# Machine-learning estimates for known or invented materials

| formula | space group | system | functional | remark | result |
|---|---|---|---|---|---|
| CaCu3Sc2 intermetallic | Cmmm, #65 | (010) slab | an ML model of the study of adsorption in HSE06+D4 (starting from r2SCAN's structures) | - | adsorption energy of CO by HSE06+D4 -2.36 eV |
| K3TlH15C12Br7 | P63/mmc, #194 | - | ML-r2SCAN | - | electronic permittivity by r2SCAN 3.23 |
| (NH4)2Ti(SeO4)F3 | P21/c, #14 | - | ML-r2SCAN+U+rVV10 | - | hole mass 14.8 m_e |
| glassy Ti0.56Y0.34Ta0.1O1.144N0.49 | - | - | an ML model of a learned potential | - | density 5.18 g/cm³ |
| AgHf/amorphous ZrO2 | - | - | ML-r2SCAN | a learned potential made the glass | unrelaxed work of separation 2.68 J/m² |
| P-4m2 AlInP2(001) [zincblende (100)] on Pnma LaAuO3(100) | - | - | ML-r2SCAN+rVV10 with HSE06 band edges | - | valence offset (film less substrate) 1.65 eV |
| BaRh2GeP | I4mm, #107 | - | ML-r2SCAN+rVV10 | - | shear modulus 48.8 GPa |
| ZrSi (111) (Cmcm)/Ru (0001) (P63/mmc) | - | - | ML-r2SCAN+rVV10 | this method failed a lab check | work of separation 4.51 J/m² |
| MoSi2 (001) (I4/mmm)/Ca3SnO (100) (Pm-3m) | - | - | ML-r2SCAN+rVV10 | this method failed a lab check | work of separation 1.48 J/m² |
| gallium molybdenum nitride GaMoN3 | C2/c, #15 | neutral vacant nitrogen site, N-rich | ML-r2SCAN | - | formation energy 1.63 eV |
| glassy 26.7Nb2O5–26Ta2O5–47.3ZrO2 (mol%) | - | - | ML-r2SCAN+rVV10 | a learned potential made the glass | Young's modulus 93 GPa |
| In0.0625Al0.9375As0.25P0.75/In0.5625Al0.4375As0.75Sb0.25 heterojunction, pseudomorphic on Al0.9375Ga0.0625As0.4375Sb0.5625(001) | - | - | ML-HSE06 + spin-orbit coupling | this method failed a lab check | hole barrier from the first layer into the second -0.56 eV |
| bilayer of CuC3NH4Br | - | - | ML-r2SCAN+rVV10 | this method failed a lab check | work of separation 0.231 J/m² |
| KCO2P3 | I-4, #82 | - | ML-r2SCAN | without LO-TO splitting | highest zone-center phonon 1242 cm-1 |
| Zn2GeSiN4 | Pmn21, #31 | - | ML-r2SCANh | - | electronic permittivity 4.88 |
| BeO (10-10) (P63mc) on a GeAsSe (001) (Pnna) substrate | - | - | ML-r2SCAN+rVV10 with HSE06 band edges | - | valence offset (film less substrate) -2.20 eV |
| calcium yttrium ruthenium oxide Ca2YRuO6 | P21, #4 | - | ML-r2SCAN | - | estimated band gap 1.34 eV |
| Na5TlS4 | P21/m | (10-1) surface | an ML model of the study of adsorption in HSE06+D4 (starting from r2SCAN's structures) | - | adsorption energy of CO by HSE06+D4 -0.33 eV |
| copper niobium iridium oxide Cu3Nb12IrO36 | P1, #1 | - | ML-r2SCAN | - | formation energy -2.44 eV/atom |
| PdCu6Ag5 intermetallic | P4/mmm, #123 | - | ML-r2SCAN | - | bulk modulus 134 GPa |
| FeGaF5 | C2/m | - | ML-HSE06 | - | electronic permittivity 2.21 |
| zinc tetraphosphide | P41212, #92 | hydrogen replacing phosphorus | ML-HSE06 | further charges may be stable | transition level above valence band (0/-1) 1.09 eV |
| pyrochlore thulium titanate | - | hafnium replacing thulium | ML-HSE06 | further charges may be stable; 4f levels left out | transition level above valence band (0/-1) 3.94 eV |
| barium copper tantalum oxide Ba2CuTa3O10 | P4/mmm, #123 | - | ML-r2SCAN | - | electron effective mass 0.55 m_e |